Surrogate-model predictions

4H-CSi, fluorine-phosphorus pair (FSi–PSi) | ML-HSE06 | association energy (positive if bound) for F$_\text{Si}^{+}$ + P$_\text{Si}^{+}$ -> (F$_\text{Si}$-P$_\text{Si}$)$^{2+}$ 0.22 eV
monoclinic HfO$_2$, magnesium-iron pair (Mg$_\text{Hf}$–Fe$_\text{i}$) | surrogate HSE06 (remark: shallow levels aren't counted) | E(+/0) - E$_{VBM}$ 2.5 eV
zircon-type HfO$_4$Si, yttrium-beryllium pair (Y$_\text{Hf}$–Be$_\text{i}$) | surrogate HSE06 | association energy (positive if bound) for Y$_\text{Hf}^{-}$ + Be$_\text{i}^{2+}$ -> (Y$_\text{Hf}$-Be$_\text{i}$)$^{+}$ 1.02 eV
β-N$_4$Si$_3$ in P6$_3$/m, barium-niobium pair (BaSi–NbSi) | ML-estimated HSE06 (remark: shallow levels aren't counted) | E(0/−) - E$_{VBM}$ 1.9 eV
Ge, interstitial vanadium diffusion, q = 0 | ML-r²SCAN | migration barrier 0.85 eV
h-BN in P63/mmc, N on B's site next to interstitial F | estimated HSE06 | association energy (positive if bound) for n-type limit, E$_F$ = E$_c$ 0.72 eV
α-Al2O3 in R-3c, Be on Al's site next to interstitial Ni | estimated HSE06 | association energy (positive if bound) for Be$_\text{Al}^{0}$ + Ni$_\text{i}^{2+}$ -> (Be$_\text{Al}$-Ni$_\text{i}$)$^{2+}$ 1.91 eV
MgO, arsenic-gallium pair (AsO–GaMg) | surrogate HSE06 | association energy (positive if bound) for As$_\text{O}^{-}$ + Ga$_\text{Mg}^{-}$ -> (As$_\text{O}$-Ga$_\text{Mg}$)$^{2-}$ 0.54 eV
c-In$_2$O$_3$, sulfur-zinc pair (SO–ZnIn) | ML-HSE06 | association energy (positive if bound) for S$_\text{O}^{4+}$ + Zn$_\text{In}^{-}$ -> (S$_\text{O}$-Zn$_\text{In}$)$^{3+}$ 2.93 eV
alpha-quartz SiO2 in P3221, P on Si's site next to interstitial Be | ML-estimated HSE06 | association energy (positive if bound) for P$_\text{Si}^{+}$ + Be$_\text{i}^{2+}$ -> (P$_\text{Si}$-Be$_\text{i}$)$^{3+}$ -2.08 eV
ceria (CeO$_2$) in Fm$\bar{3}$m, aluminum-zinc pair (AlCe–ZnCe) | estimated HSE06 (remark: shallow levels aren't counted) | E(+/0) - E$_{VBM}$ 0.89 eV
Ga2O3 in C2/m, Si migration by the interstitial mechanism, β-phase, charge 0 | estimated r²SCAN | migration barrier 0.64 eV
InP, interstitial molybdenum (Mo$_\text{i}$) diffusion, q = +2 | ML-r²SCAN | migration barrier 1.19 eV
tetragonal O$_3$SrTi, barium-silicon pair (BaSr–SiO) | ML-HSE06 | association energy (positive if bound) for Ba$_\text{Sr}^{0}$ + Si$_\text{O}^{4+}$ -> (Ba$_\text{Sr}$-Si$_\text{O}$)$^{4+}$ -0.01 eV
rutile O$_2$Ti, aluminum-chlorine pair (AlTi–ClO) | ML-predicted HSE06 | association energy (positive if bound) for Al$_\text{Ti}^{-}$ + Cl$_\text{O}^{3+}$ -> (Al$_\text{Ti}$-Cl$_\text{O}$)$^{2+}$ 0.57 eV
Si, iron-silicon pair (Fe$_\text{i}$–Si$_\text{i}$) | surrogate HSE06 (remark: shallow levels aren't counted) | E(2+/+) - E$_{VBM}$ 0.15 eV
AlN, sodium-titanium pair (NaAl–TiAl) | surrogate HSE06 (remark: shallow levels aren't counted) | E(0/−) - E$_{VBM}$ 1.22 eV
α-quartz GeO$_2$, carbon-zinc pair (CO–ZnGe) | estimated HSE06 | association energy (positive if bound) for C$_\text{O}^{3+}$ + Zn$_\text{Ge}^{+}$ -> (C$_\text{O}$-Zn$_\text{Ge}$)$^{4+}$ 6.24 eV
C in Fd$\bar{3}$m, arsenic-gold pair (AsC–AuC) | estimated HSE06 | association energy (positive if bound) for As$_\text{C}^{+}$ + Au$_\text{C}^{-}$ -> (As$_\text{C}$-Au$_\text{C}$)$^{0}$ 2.85 eV
W, migration of the Y$_\text{W}$–V$_\text{W}$ pair | ML-r²SCAN | migration barrier 2.06 eV
HfZrO4 in Pc, Li on Hf's site next to Re on Zr's site, an ordered alloy | estimated HSE06 | association energy (positive if bound) for Li$_\text{Hf}^{0}$ + Re$_\text{Zr}^{3+}$ -> (Li$_\text{Hf}$-Re$_\text{Zr}$)$^{3+}$ 0.39 eV
La2O3 in P-3m1, Be migration by the interstitial mechanism, hexagonal, charge 0 | surrogate HSE06 | migration barrier 1.04 eV
α-SnO in P4/nmm, Li on Sn's site next to S on O's site | ML-HSE06 (remark: shallow levels aren't counted) | E(+/0) - E$_{VBM}$ 0.28 eV
GaN, sulfur-oxygen pair (S$_\text{N}$–O$_\text{i}$) | estimated HSE06 (remark: shallow levels aren't counted) | E(+/−) - E$_{VBM}$ 2 eV
Cu2O in Pn-3m, As on O's site next to Cu on O's site | estimated HSE06 (remark: shallow levels aren't counted) | E(+/0) - E$_{VBM}$ 0.81 eV
cubic Y2O3 in Ia-3, Al on Y's site next to As on O's site | ML-HSE06 | association energy (positive if bound) for Al$_\text{Y}^{0}$ + As$_\text{O}^{5+}$ -> (Al$_\text{Y}$-As$_\text{O}$)$^{5+}$ 2.52 eV
zinc-blende GaAs in F-43m, Ga on As's site next to interstitial F | surrogate HSE06 (remark: shallow levels aren't counted) | E(2−/3−) - E$_{VBM}$ 1.26 eV